Estimates for ideal, clean interfaces

ML-r²SCAN+rVV10 gives La(111) [Fm-3m] on YH2(111) [Fm-3m] a work of separation of 1.8 J m-2.
ML-r²SCAN+rVV10 gives FeAl3Si2(001) [Pbcn] on LiI(100) [Fm-3m] (remark: this method failed a lab check: work of separation) a work of separation of 0.4 J m-2.
ML-r²SCAN+rVV10 gives the NiAl(110)/MoO3(100) interface (remark: this method failed a lab check: a work of adhesion's change between two substrates) a work of separation of 1.3 J m-2.
ML-r²SCAN+rVV10 gives YSi2(11-20) [P6/mmm] on Bi2O2S(021) [Pnnm] (remark: this method failed a lab check: work of separation) a work of separation of 1 J m-2.
ML-r²SCAN+rVV10 predicts that Ni3P(110) [I-4] on PtAs2(110) [Pa-3] (remark: this method failed a lab check: work of separation) has a work of separation of 2.2 J m-2.
ML-r²SCAN+rVV10 predicts that Tl(0001) on TaN-ended TaN(0001) (ε-TaN structure) (remark: this method has passed no lab check, and failed one on pairs that react) has a work of separation of 1.2 J m-2.
ML-r²SCAN+rVV10 predicts that ZrO2(210) [Pca21] on HfO2(210) [Pca21] has a work of separation of 2.4 J m-2.
ML-r²SCAN+rVV10 gives Ni3Sn4(100) [C2/m] on ZnCN2(110) [I-42d] (remark: this method failed a lab check: work of separation) a work of separation of 1.1 J m-2.
ML-r²SCAN+rVV10 gives TiAl(101) [P4/mmm] on Sr2GeSe4(010) [Ama2] (remark: this method failed a lab check: work of separation) a work of separation of 1.3 J m-2.
ML-r²SCAN+rVV10 gives I41/amd MoB(001) on Pm-3m SrHg(100) a work of separation of 2.2 J m-2.
ML-r²SCAN+rVV10 gives TaRu(101) [P4/mmm] on Sr2Nb5O9(001) [P4/mmm] a work of separation of 2.1 J m-2.
ML-r²SCAN+rVV10 predicts that Nb6C5(11-1) [C2/m] on Ir(111) [Fm-3m] has a work of separation of 4.2 J m-2.
ML-r²SCAN+rVV10 gives Pd3S(111) [Cmcm] on TaO2(110) [P42/mnm] a work of separation of 1.9 J m-2.
ML-r²SCAN+rVV10 gives Bi2OS2(001) [P4/nmm] on TiCoSb(100) [F-43m] a work of separation of 2.1 J m-2.
ML-r²SCAN+rVV10 gives Ca3BiN(100) [Pm-3m] on BAs(110) [F-43m] a work of separation of 1.6 J m-2.
ML-r²SCAN+rVV10 predicts that the Ce(001)/tetragonal zirconia-type ZrO2(101) interface (remark: this method failed a lab check: a work of adhesion's change between two substrates) has a work of separation of 1.9 J m-2.
ML-r²SCAN+rVV10 predicts that P63/mmc ScAl3C3(0001) on Fm-3m Li2S(111) has a work of separation of 1.8 J m-2.
ML-r²SCAN+rVV10 gives Y4C5(110) [Pbam] on PtS(101) [P42/mmc] (remark: this method failed a lab check: work of separation) a work of separation of 2.2 J m-2.
ML-r²SCAN+rVV10 gives Fm-3m YN(100) on P42/mnm NiF2(100) a work of separation of 0.8 J m-2.
ML-r²SCAN+rVV10 gives NbN(10-10) [P-6m2] on Bi4Si3O12(100) [I-43d] (remark: this method failed a lab check: work of separation) a work of separation of 0.9 J m-2.
ML-r²SCAN+rVV10 predicts that ThOTe(001) [P4/nmm] on GeO2(100) [P42/mnm] has a work of separation of 0.2 J m-2.
ML-r²SCAN+rVV10 predicts that Pb(111) [Fm-3m] on NbFeSb(110) [F-43m] (remark: this method failed a lab check: work of separation) has a work of separation of 1.6 J m-2.
ML-r²SCAN+rVV10 predicts that TbHg(100) [Pm-3m] on ScAuSn(110) [F-43m] (remark: this method failed a lab check: work of separation) has a work of separation of 2.5 J m-2.
ML-r²SCAN+rVV10 predicts that Tl2PtCl6(100) [Fm-3m] on MgSb2O6(100) [P42/mnm] has a work of separation of 0.2 J m-2.
ML-r²SCAN+rVV10 predicts that Na(110) on VSi2(0001) (C40 structure) (remark: this method has passed no lab check, and failed one on pairs that react) has a work of separation of 1.1 J m-2.
ML-r²SCAN+rVV10 predicts that Co2Al9(001) [P21/c] on Dy(0001) [P63/mmc] has a work of separation of 3 J m-2.
ML-r²SCAN+rVV10 gives I4/mmm Na2HgO2(001) on R-3m Ba2PCl(10-14) a work of separation of 0.6 J m-2.
ML-r²SCAN+rVV10 gives TiW(111) [Fd-3m] [bcc (111)] on FePt(001) [P4/mmm] a work of separation of 5.3 J m-2.
ML-r²SCAN+rVV10 predicts that YPt2(110) [Fd-3m] on Mg(0001) [P63/mmc] has a work of separation of 2.7 J m-2.
ML-r²SCAN+rVV10 gives TaRu(101) [P4/mmm] on Co2MnSn(100) [Fm-3m] a work of separation of 4.8 J m-2.
ML-r²SCAN+rVV10 gives Fm-3m TmN(100) on P-3m1 CaMg2Bi2(0001) a work of separation of 1 J m-2.
ML-r²SCAN+rVV10 gives P63/mmc Ti(0001) on Fd-3m Ti2C(100) a work of separation of 3.7 J m-2.